Output of a DFT surrogate for real and hypothetical materials (not calculations).

Formula & Symmetry & Method & Shear sound velocity [km s⁻¹] \\
\hline
Sr2O3 (strontium oxide) & R-3 & ML-DFT-r2SCAN & 2.7 \\